amorphous Bi53Al47 oxide by ML-DFT (r2SCAN) (remark: a learned potential made the glass) => dielectric constant κ (static) 17.4
amorphous Ge0.74Ta0.26O2.13 by ML-DFT (r2SCAN) (remark: a learned potential made the glass) => dielectric constant κ (static) 8.5
amorphous Ti0.43Si0.3Hf0.27O2 by ML-DFT (r2SCAN) (remark: a learned potential made the glass) => dielectric constant κ (static) 14.2
amorphous Zn0.44Sn0.42Hf0.08Ga0.06O1.53 by ML-DFT (r2SCAN) (remark: a learned potential made the glass) => dielectric constant κ (static) 14.9
amorphous Ge32S4Sn7Te57 by ML-DFT (r2SCAN) (remark: a learned potential made the glass) => dielectric constant κ (static) 32.0
amorphous Ge0.75Si0.25O2 by ML-DFT (r2SCAN) (remark: a learned potential made the glass) => dielectric constant κ (static) 5.08
amorphous Bi0.43Zr0.37Ti0.2O1.785 by ML-DFT (r2SCAN) (remark: a learned potential made the glass) => dielectric constant κ (static) 26.1
amorphous Ti4S61Te35 by ML-DFT (r2SCAN) (remark: a learned potential made the glass) => dielectric constant κ (static) 16.5